Machine-learning estimates, not calculations

ML-r²SCAN+rVV10 predicts that P6222 NbSi2(0001) on Fm-3m AgBr(111) (remark: this method failed a lab check: work of separation) has a work of separation of 1.4 J/m².
ML-r²SCAN+rVV10 predicts that CoSi2 (111) on InGaSb2 (100) [zincblende (110)] (remark: this method failed a lab check: work of separation) has a work of separation of 1.4 J/m².
ML-r²SCAN+rVV10 predicts that P42/mnm V8N(110) on Pm-3m RbAu(110) (remark: this method failed a lab check: work of separation) has a work of separation of 1.7 J/m².
ML-r²SCAN+rVV10 predicts that Im-3m Ta(110) on P4/mmm FePt(100) has a work of separation of 5.7 J/m².